ML-r²SCAN, quasi-harmonic to first order gives Ba<sub>4</sub>SnPbO<sub>8</sub> (space group P2<sub>1</sub>/m, monoclinic) a r2SCAN-calculated average linear thermal expansivity at T = 300 K of 11 ppm/K. ML-r²SCAN, quasi-harmonic to first order predicts that Mn<sub>5</sub>Pd<sub>6</sub>In (space group Cmmm, orthorhombic) has a r2SCAN-calculated average linear thermal expansivity at T = 300 K of 13 ppm/K. ML-r²SCAN, quasi-harmonic to first order predicts that SrCuGa (space group P-62m, hexagonal) has a r2SCAN-calculated average linear thermal expansivity at T = 300 K of 20 ppm/K. ML-r²SCAN, quasi-harmonic to first order predicts that ZnSc<sub>2</sub>Te<sub>4</sub> (space group Fd-3m, cubic) has a r2SCAN-calculated average linear thermal expansivity at T = 300 K of 10 ppm/K. ML-r²SCAN, quasi-harmonic to first order predicts that SbGe (space group F-43m, cubic) has a r2SCAN-calculated average linear thermal expansivity at T = 300 K of 8 ppm/K. ML-r²SCAN, quasi-harmonic to first order gives Bi<sub>5</sub>O<sub>9</sub> (space group P-1, triclinic) a r2SCAN-calculated average linear thermal expansivity at T = 300 K of 8 ppm/K. ML-r2SCAN gives Ca2PN3 (space group Cmc21) an α<sub>V</sub>/3 at 300 K of 8 ppm/K. ML-r²SCAN, quasi-harmonic to first order predicts that CsKHgO<sub>2</sub> (space group Cmm2, orthorhombic) has a r2SCAN-calculated average linear thermal expansivity at T = 300 K of 25 ppm/K. ML-r²SCAN, quasi-harmonic to first order gives LaMnCuC (space group P4/nmm) a r2SCAN-calculated average linear thermal expansivity at T = 300 K of 11 ppm/K. ML-r²SCAN, quasi-harmonic to first order predicts that LiMg<sub>6</sub>In<sub>2</sub>Rh<sub>3</sub> (space group Cmcm, orthorhombic) has a r2SCAN-calculated average linear thermal expansivity at T = 300 K of 16 ppm/K. ML-r²SCAN, quasi-harmonic to first order gives Mg2GeO4 (space group Fd-3m) a r2SCAN-calculated average linear thermal expansivity at T = 300 K of 7 ppm/K. ML-r2SCAN gives Zn<sub>3</sub>(SmO<sub>3</sub>)(PO<sub>4</sub>) (space group Cm, monoclinic) an α<sub>V</sub>/3 at 300 K of 7 ppm/K. ML-r²SCAN, quasi-harmonic to first order predicts that Mg<sub>2</sub>Ti<sub>8</sub>Zn<sub>4</sub>As<sub>9</sub>Pd (space group Pmm2, orthorhombic) has a r2SCAN-calculated average linear thermal expansivity at T = 300 K of 12 ppm/K. ML-r²SCAN, quasi-harmonic to first order gives Na<sub>2</sub>Ti<sub>4</sub>Ni<sub>9</sub> (space group C2/m, monoclinic) a r2SCAN-calculated average linear thermal expansivity at T = 300 K of 14 ppm/K. ML-r²SCAN, quasi-harmonic to first order predicts that YCrAs3 (space group Pbcm) has a r2SCAN-calculated average linear thermal expansivity at T = 300 K of 14 ppm/K. ML-r2SCAN gives La<sub>2</sub>InSb (space group Cmcm, orthorhombic) an α<sub>V</sub>/3 at 300 K of 11 ppm/K. ML-r2SCAN predicts that PbCdO<sub>2</sub>(OH)<sub>2</sub> (space group I-4, tetragonal) has an α<sub>V</sub>/3 at 300 K of 9 ppm/K. ML-r²SCAN, quasi-harmonic to first order gives AlAsO4 (space group Pbcn) a r2SCAN-calculated average linear thermal expansivity at T = 300 K of 6 ppm/K. ML-r²SCAN, quasi-harmonic to first order gives Ba<sub>3</sub>In<sub>2</sub>WO<sub>9</sub> (space group Immm, orthorhombic) a r2SCAN-calculated average linear thermal expansivity at T = 300 K of 10 ppm/K. ML-r²SCAN, quasi-harmonic to first order predicts that Nb9VO25 (space group I-4) has a r2SCAN-calculated average linear thermal expansivity at T = 300 K of 4 ppm/K. ML-r2SCAN predicts that the samarium nickel aluminum oxide SmNi3Al4O12 (space group Im-3, No. 204) has an α<sub>V</sub>/3 at 300 K of 7 ppm/K. ML-r²SCAN+rVV10, quasi-harmonic to first order gives Ba<sub>4</sub>Sr<sub>4</sub>Te<sub>3</sub>Se<sub>2</sub>S<sub>3</sub> (space group P-43m, cubic) a r2SCAN-calculated average linear thermal expansivity at T = 300 K of 13 ppm/K. ML-r2SCAN gives YWSi<sub>4</sub> (space group Pbam, orthorhombic) an α<sub>V</sub>/3 at 300 K of 8 ppm/K. ML-r2SCAN predicts that AlSbO4 (space group C2/c) has an α<sub>V</sub>/3 at 300 K of 5 ppm/K. ML-r²SCAN, quasi-harmonic to first order predicts that Al<sub>10</sub>C<sub>7</sub> (space group C2/m, monoclinic) has a r2SCAN-calculated average linear thermal expansivity at T = 300 K of 6 ppm/K. ML-r2SCAN gives Ba<sub>6</sub>SrGa<sub>3</sub>Bi<sub>3</sub>Au<sub>11</sub> (space group R3m, rhombohedral) an α<sub>V</sub>/3 at 300 K of 18 ppm/K. ML-r²SCAN, quasi-harmonic to first order predicts that Hf<sub>2</sub>Zn<sub>3</sub>CoGe<sub>2</sub> (space group P4/mmm, tetragonal) has a r2SCAN-calculated average linear thermal expansivity at T = 300 K of 13 ppm/K. ML-r²SCAN, quasi-harmonic to first order predicts that PbGeTeO6 (space group P312) has a r2SCAN-calculated average linear thermal expansivity at T = 300 K of 7 ppm/K. ML-r²SCAN, quasi-harmonic to first order predicts that W2Pt (space group P42/mnm) has a r2SCAN-calculated average linear thermal expansivity at T = 300 K of 6 ppm/K. ML-r²SCAN, quasi-harmonic to first order gives GaAsO<sub>4</sub> (space group C222<sub>1</sub>, orthorhombic) a r2SCAN-calculated average linear thermal expansivity at T = 300 K of 9 ppm/K. ML-r²SCAN, quasi-harmonic to first order predicts that Nb<sub>3</sub>Co (space group P2/m, monoclinic) has a r2SCAN-calculated average linear thermal expansivity at T = 300 K of 7 ppm/K. ML-r²SCAN, quasi-harmonic to first order predicts that Y<sub>9</sub>B<sub>2</sub>Pt<sub>2</sub>RhPb<sub>2</sub> (space group P3m1, trigonal) has a r2SCAN-calculated average linear thermal expansivity at T = 300 K of 10 ppm/K.